amorphous Si0.8Sr0.2O1.8 on monolayer MoS2 by ML-r2SCAN with hybrid band edges (remark: a learned potential made the glass; this method failed a lab check) -> electron barrier 2.98 eV
Ru alloyed with Cr (T = 550 K) by ML-r²SCAN -> free energy of segregation to grain boundaries -0.18 eV
HgS [F-43m], Cl on S's site, in the growth that favours it most by ML-r2SCAN+rVV10 with HSE06 band edges (remark: further charges may be stable) -> formation energy with Fermi level in mid gap -0.25 eV
MgS0.75Se0.125Te0.125/aluminum antimonide grown on InP(001) by ML-HSE06 + spin-orbit coupling (remark: this method failed a lab check) -> hole barrier from the first layer into the second -2.13 eV
Cu2SiTe3 [Cc], Mg_Cu defect, at the allowed chemical potentials that minimize its formation energy by ML-r2SCAN+rVV10 with HSE06 band edges (remark: further charges may be stable) -> formation energy with Fermi level in mid gap 1.05 eV
HfZn3Pd4 [P1], (010) surface by ML-RPBE -> adsorption energy of O by RPBE -0.16 eV
a-Si–Hf–Al–O–N (16.2 at.% Si, 12.8 at.% Hf, 8.7 at.% Al, 44.9 at.% O and 17.4 at.% N) by ML-r2SCAN+rVV10 (remark: a learned potential made the glass) -> Young's modulus 138 GPa
Sc6In2N (scandium indium nitride) [Fm-3m], neutral V_N defect, nitrogen-rich environment by ML-r²SCAN -> defect formation energy 4.46 eV
Rb3Mn3CdI11 (rubidium manganese cadmium iodide) [Pbam] by ML-r2SCAN+rVV10 -> hole mass 1.98 m_e
ScBiTe3 (scandium bismuth telluride) [R3m], (01-18) face by ML-r2SCAN+D4 -> surface energy 0.46 J/m²
Ca3Rh7B2 (calcium rhodium boride) [R-3m] by ML-r2SCAN, quasi-harmonic to first order -> mean linear thermal expansion at 300 K by r2SCAN 10.1 10⁻⁶/K
C26H28CdN4Au8 [P-1] by ML-HSE -> predicted band gap 2.65 eV
ZrGa2 deposited on indium arsenide (100) by ML-r²SCAN -> interface energy 0.53 J/m²
a-Sn21.6In9.1Ge2.1Si2.1O65.2 by ML-r2SCAN+rVV10 (remark: a learned potential made the glass) -> formation energy -1.82 eV/atom
Al0.125In0.875Sb/indium antimonide grown on In0.375Al0.625As(001) by ML-HSE06 + spin-orbit coupling (remark: this method failed a lab check) -> hole barrier from the first layer into the second -0.07 eV
H2VO2(PO4) [C2/m], (201) face, from the bulk band edges by ML-HSE -> ionization potential 9.29 eV
LaAgTe2 (lanthanum silver telluride) [R-3m] by ML-r2SCAN+rVV10 -> hole mass 0.52 m_e
Na6O(SO4)2 [Fm-3m] by ML-r²SCAN -> mean electron mass 0.57 electron masses
SrCa4Fe3F16 [Pm] by ML-HSE -> electronic permittivity 2.23
Na2ZnSnSe4 (sodium zinc tin selenide) [P4/nbm] by ML-r2SCAN+rVV10 -> predicted band gap 1.58 eV
Zn3ScN3 (zinc scandium nitride) [Pnma] by ML-r²SCAN -> energy of formation -0.57 eV per atom
CeEr3S6 (cerium erbium sulfide) [P21/m] by ML-r2SCAN+rVV10, quasi-harmonic to first order -> mean linear thermal expansion at 300 K by r2SCAN 9.7 10⁻⁶/K
ScAl3Au2 intermetallic [Pmc21] by ML-r²SCAN -> energy of formation -0.60 eV per atom
VSn2 intermetallic [P21/c] by ML-r²SCAN -> plasma frequency 2.05 eV